- SnBeCu2Te3S [Cm, #8], neutral Cu vacancy (V_Cu), Cu-rich: ML-r2SCAN+rVV10 defect formation energy without geometry optimisation 0.6 eV
- InCuCo2Hf3Sb2 [Imm2, #44], neutral Hf vacancy (V_Hf), Hf-rich: ML-r²SCAN defect formation energy without geometry optimisation 3.8 eV
- Co2Ca [Fd-3m, #227], neutral Ca vacancy (V_Ca), Ca-rich: ML-r²SCAN defect formation energy without geometry optimisation 2.2 eV
- Be2Sn2As3N [C2], neutral Be vacancy, Be-rich: ML-r²SCAN defect formation energy without geometry optimisation 3.6 eV
- Sn2Cu2Sr [P4/nmm, #129], neutral Sr vacancy (V_Sr), Sr-rich: ML-r²SCAN defect formation energy without geometry optimisation 3.6 eV
- Co2MnO6H [Pnma, #62], neutral Co vacancy (V_Co), Co-rich: ML-r²SCAN defect formation energy without geometry optimisation 7 eV
- K2SeO4 [Pnma], neutral K vacancy, K-rich: ML-r²SCAN defect formation energy without geometry optimisation 6 eV
- Sn2Rh4Cu2B [I4/mmm, #139], neutral Rh vacancy (V_Rh), Rh-rich: ML-r²SCAN defect formation energy without geometry optimisation 1.5 eV
- O2Ag2Ru15 [R-3m], neutral Ru vacancy, Ru-rich: ML-r²SCAN defect formation energy without geometry optimisation 1.5 eV
- Ti4GeZn7 [P-1, #2], neutral Ge vacancy (V_Ge), Ge-rich: ML-r²SCAN defect formation energy without geometry optimisation 2.7 eV
- SrPIn2 [Cmcm, #63], neutral P vacancy (V_P), P-rich: ML-r²SCAN defect formation energy without geometry optimisation 1.8 eV
- Mg3Si2 [Pnma, #62], neutral Mg vacancy (V_Mg), Mg-rich: ML-r²SCAN defect formation energy without geometry optimisation 1.3 eV